Estimates, from a fitted model

Columns: ML-estimated enthalpy of formation [eV/atom]; ML-estimated total thermal conductivity [W/(m K)]; ML-estimated highest zone-center phonon frequency [wavenumbers]
HfF2 (hafnium fluoride) is -3.1 6.8 447
Nb-Al-Sr compound NbAl0.26Sr1.74 is 0.03 1.1 248
Cd-Sn compound Cd2Sn is -0.01 38 109
Tl-Pt compound TlPt is -0.19 39 144
Ta-Ir compound TaIr5 is -0.42 49 191
Mo2O3 is -1.9 22 657
AgAuBr4 (silver gold bromide) is -0.31 0.47 243
In2Pt2O7 (indium platinum oxide) is -1.2 12 711